Properties predicted by machine learning (not calculations):

Task: estimate the ML-r²SCAN+rVV10 with HSE06 band edges result for the Cu(100)/1L-antimonene contact (remark: this method failed a lab check).
Answer: barrier height ΦBn 0.74 eV

Task: estimate the ML-r²SCAN+rVV10 with HSE06 band edges result for monolayer WS2 on Mg(10-10) (remark: this method failed a lab check).
Answer: barrier height ΦBn 0.39 eV

Task: estimate the ML-r²SCAN+rVV10 with HSE06 band edges result for the ZrTe₂/1L-SnS₂ contact (remark: this method failed a lab check).
Answer: barrier height ΦBn 0.28 eV

Q: What does ML-r²SCAN+rVV10 with HSE06 band edges give for the VTe₂/1L-GeS contact (remark: this method failed a lab check)?
A: The barrier height ΦBn is 1.67 eV.